A machine-learned model estimated all of the following values to approximate the stated functional; they are not calculations or measurements. Some random noise has been added.

Evaluating the relaxed separation work (lower of the values for leaving the impurity on the film or on the substrate) for Cu(001) on V2C(111) (ζ-Fe2N structure) with B impurities at 1.0e15 cm⁻² between them (remark: not checked against measurements) with surrogate r2SCAN gives 2.6 J/m².
Q: What is the surrogate r2SCAN segregation energy per dopant atom for the La5Si3 (relaxed from COD 1531377)/Ge(111) heterointerface hosting an interstitial S atom (remark: an idealized interface)? A: -4.6 eV.
The surrogate r2SCAN data give the segregation energy per atom (most stable interface position minus a position inside the semiconductor) for a single Au interstitial at the interface of NiGe on Si(001) (remark: an idealized interface) as -2.28 eV.
For the segregation energy per dopant atom for Au at an interstitial site at the interface that Si(001) forms with amorphous Ga2O3 (remark: an idealized interface; a learned potential made the glass), the surrogate r2SCAN value is -1.79 eV.
